| compound | functional | remark | result |
|---|---|---|---|
| aluminum yttrium tantalum oxide glass (Y/(Al+Y+Ta) = 0.27, Ta/(Al+Y+Ta) = 0.09) | ML-HSE | a learned potential made the glass | estimated gap with tail states 5.2 eV |
| Ge–Si–Te glass (21 at.% Ge, 17 at.% Si and 62 at.% Te) | ML-r2SCAN+D3 | a learned potential made the glass | estimated gap without tail states 1.1 eV |
| Ga–Si–Te–Se glass (8 at.% Ga, 7 at.% Si, 54 at.% Te and 31 at.% Se) | ML-r2SCAN+D3 | a learned potential made the glass | estimated gap without tail states 1.1 eV |
| amorphous Te15S85 | ML-HSE | a learned potential made the glass | estimated gap without tail states 2.4 eV |
| amorphous La60Al31Si9 oxide | ML-r²SCAN | a learned potential made the glass | estimated gap with tail states 4.1 eV |
| amorphous Ga38Y36Ti26 oxide | ML-r²SCAN | a learned potential made the glass | estimated gap with tail states 3.5 eV |
| germanium strontium oxide glass (Sr/(Ge+Sr) = 0.36) | ML-r²SCAN | a learned potential made the glass | estimated gap with tail states 3.6 eV |
| germanium scandium aluminum oxide glass (Sc/(Ge+Sc+Al) = 0.36, Al/(Ge+Sc+Al) = 0.05) | ML-r²SCAN | a learned potential made the glass | estimated gap with tail states 3.8 eV |